Estimated by a model fitted to DFT

1. fluorite-type NiSi2, mobile interstitial H: surrogate r2SCAN diffusion barrier 0.51 eV
2. wurtzite AlN, vanadium hopping between interstitial positions, +1 charge state: ML-r²SCAN migration barrier 2.06 eV
3. HfO2, Lu_Hf–V_Hf complex in charge state -5, polar orthorhombic: ML-predicted r2SCAN migration barrier 2.86 eV
4. SnO (space group P4/nmm), migration of interstitial La, tetragonal, charge +3: estimated r2SCAN diffusion barrier 1.07 eV
5. Ga2O3 (space group C2/m), Pd_i in the 0 charge state, β-phase: ML-predicted HSE06 hopping barrier for long-range diffusion 0.35 eV
6. tetragonal ZrO2, +1 state of Au atom at an interstitial site: ML-r2SCAN migration energy 1.51 eV
7. SiC (space group P63mc), interstitially diffusing Ta with charge +5, 4H: ML-HSE06 migration barrier 2.3 eV
8. CaF2, Hf on interstitial sites in the +1 charge state, fluorite-type: estimated HSE06 migration barrier 2.01 eV
9. InP (space group F-43m), migration of interstitial Te, zinc-blende, charge +1: ML-predicted r2SCAN migration barrier 1.01 eV
10. zircon-type hafnium silicate, vanadium diffusing interstitially, 3+ charge state: ML-predicted r2SCAN migration barrier 0.81 eV
11. In2O3 (space group Ia-3), Fe hopping via vacancies, bixbyite, on In's site, paired with a vacancy of In, charge +2: ML-predicted r2SCAN migration barrier 2.78 eV
12. SiO2, interstitial B, q = 0, α-quartz: ML-predicted HSE06 migration barrier 2.15 eV
13. germanium, K in interstitial configuration in the +1 charge state: estimated r2SCAN migration barrier 1.32 eV
14. Y2O3 (space group Ia-3), migration of interstitial S, bixbyite, charge 0: ML-estimated HSE06 migration energy 1.42 eV
15. hexagonal La2O3, vacancy-assisted Re on La sites (with V_La), q = -4: surrogate r2SCAN rate-limiting migration barrier 2.2 eV
16. ZnO (space group P63mc), vacancy-mediated In_Zn (V_Zn partner) in the -1 charge state, wurtzite: ML-r2SCAN hopping barrier for long-range diffusion 1.18 eV